Machine-learning estimates, not calculations

I-42d AgInS2 (110)/Fd-3m MgAl2O4 (110) / ML-predicted r2SCAN+rVV10 / work per unit area to separate the interface into two free surfaces 1.01 J/m²
Al(001) on Sr-ended SrMoO3(001) (cubic perovskite structure) / ML-predicted r2SCAN+rVV10 (remark: this method has passed no lab check, and failed one on pairs that react) / reversible work per unit area to separate the interface into two free surfaces 0.94 J/m²
I4/mmm NbGa3(101) on Fm-3m Ca(100) / ML-predicted r2SCAN+rVV10 / work per unit area to separate the interface into two free surfaces 2.19 J/m²
Fm-3m Au (111)/Fm-3m Ir2P (100) / ML-predicted r2SCAN+rVV10 / work per unit area to separate the interface into two free surfaces 3.1 J/m²
P63/mcm Zr5Al3C (0001)/P-3m1 Ag2BaS2 (0001) / ML-predicted r2SCAN+rVV10 (remark: this method failed a lab check: work of separation) / work per unit area to separate the interface into two free surfaces 2.1 J/m²
Fd-3m NdPt2 (111)/P3121 GeO2 (10-10) / ML-predicted r2SCAN+rVV10 (remark: this method failed a lab check: work of separation) / work per unit area to separate the interface into two free surfaces 3.76 J/m²
La(001) on YSi(111) (CrB structure) / ML-predicted r2SCAN+rVV10 (remark: this method has passed no lab check, and failed one on pairs that react) / reversible work per unit area to separate the interface into two free surfaces 1.75 J/m²
Pm-3m PrHg (110)/Fm-3m Co2FeAl (110) / ML-predicted r2SCAN+rVV10 / work per unit area to separate the interface into two free surfaces 2.94 J/m²
Fd-3m LaRu2 (110)/P21/m PbTi3O7 (100) / ML-predicted r2SCAN+rVV10 (remark: this method failed a lab check: work of separation) / work per unit area to separate the interface into two free surfaces 1.97 J/m²
Pm-3m VIr3(111) on P-31c Ti3O(10-10) / ML-predicted r2SCAN+rVV10 / work per unit area to separate the interface into two free surfaces 4.66 J/m²
P63/mmc V2GaC (10-10)/P3121 BaZnO2 (01-12) / ML-predicted r2SCAN+rVV10 (remark: this method failed a lab check: work of separation) / work per unit area to separate the interface into two free surfaces 1.19 J/m²
I4/mmm Sr4P2O(101) on Pbcm PbO(100) / ML-predicted r2SCAN+rVV10 / work per unit area to separate the interface into two free surfaces 0.55 J/m²